Compound, Space group, Case, Method, Remark, Result
La0.67Al0.19Nb0.14O1.64 glass, -, -, ML-r²SCAN, a learned potential made the glass, low-frequency dielectric constant 23
"CdBr2 (0001) [4H polytype]/Ag2BaSnS4 (100), lattice match 2", -, -, ML-r2SCAN+rVV10 with HSE06 band edges, -, valence band step from Ag2BaSnS4 to CdBr2 -2.7 eV
monoclinic SnH3CPO3, "P2, No. 3", -, ML-r²SCAN, without LO-TO splitting, highest optical phonon frequency at Γ 3166 cm⁻¹
tetragonal Cl7Pb2Rb3, "I4/mmm, No. 139", -, ML-r2SCAN+rVV10, -, electron effective mass 0.4 m_0
triclinic Al6As4Mg3S4Te9, "P1, No. 1", -, ML-HSE, -, electronic part of the relative permittivity (ε_el) 7.0
orthorhombic Ag3Al3GeO6Se, "Pmn21, No. 31", -, ML-r2SCAN and r2SCAN+rVV10, -, static relative permittivity 10
Zr0.63Ta0.27W0.1O2.235 glass, -, -, ML-r2SCAN with HSE06's shift, a learned potential made the glass; this method failed a lab check, estimated band gap energy by the Tauc method 4.4 eV
monoclinic P6S18Zn4, "C2/m, No. 12", fluorine replacing sulfur, ML-HSE, further charges may be stable, transition level ε(0/+) measured from the VBM 1.4 eV
"ErZn12/Si (111) contact, with interfacial Ge", -, -, ML-r²SCAN, -, interface energy per unit area 0.8 J/m^2
orthorhombic Ag5V3, "Cmmm, No. 65", -, ML-r²SCAN, -, formation energy from the elements 0.1 eV per atom
tetragonal BeGe2N4Zn, "I-4, No. 82", "manganese replacing germanium, growth conditions most conducive to defect formation", ML-r2SCAN with HSE06 band edges, further charges may be stable, midgap formation energy 1.7 eV
Ge31S11Sb19Te39 glass, -, -, ML-r2SCAN with HSE06's shift, a learned potential made the glass; this method failed a lab check, estimated band gap energy by the Tauc method 0.5 eV
monoclinic Be3Se2Sn3Te4, "P21, No. 4", -, ML-HSE, -, estimated E_gap 1.0 eV
rhombohedral As2SeTe2, "R-3m, No. 166", "neutral vacant arsenic site, As-rich limit", ML-r2SCAN+rVV10, -, defect formation energy 1.1 eV
triclinic AlFO5Se2, "P1, No. 1", evaluated at temperature T = 300 K, ML-r²SCAN, -, monoisotopic lattice thermal conductivity 4 W m⁻¹ K⁻¹
Si0.53Y0.47OxNy glass (N/(N+O) = 0.22), -, -, ML-r2SCAN+rVV10, a learned potential made the glass, density 4.0 g/cc
orthorhombic indium fluoride, "Pnma, No. 62", hydrogen interstitial defect, "an ML model of the study of a defect (r2SCAN, against HSE06's band edges)", further charges may be stable, mid-gap defect formation energy in the most favourable chemical-potential limit -0.8 eV
Te0.69Al0.31OxNy glass (N/(N+O) = 0.14), -, -, ML-r2SCAN+rVV10, a learned potential made the glass, density 4.9 g/cc
tetragonal bismuth vanadate, "I41/amd, No. 141", tungsten replacing vanadium, ML-r2SCAN with HSE06 band edges, further charges may be stable, transition level ε(0/+) measured from the VBM 3.2 eV
W3Ag–a-SiO2 interface, -, -, ML-r²SCAN, a learned potential made the glass, rigid work of separation 0.8 J/m^2
Ba2Zn3Se5, Cmc21, "neutral Ba vacancy, Ba-rich", ML-r2SCAN+rVV10, -, defect formation energy 6.6 eV
Sr4P2O (001)/PbSe (111), -, -, ML-r2SCAN+rVV10 with HSE06 band edges, -, valence band step from PbSe to Sr4P2O -0.3 eV
Sr2Ce4HfN8, I4/mmm, Sr on Ce's site, ML-r2SCAN with HSE06 band edges, further charges may be stable, transition level ε(-/0) measured from the VBM 0.2 eV
"Zn0.4375Mg0.5625S0.25Se0.75/ZnSe, (001) orientation, at the in-plane lattice constant of Si", -, -, ML-HSE06+SOC, this method failed a lab check, conduction band step from Zn0.4375Mg0.5625S0.25Se0.75 to ZnSe -0.1 eV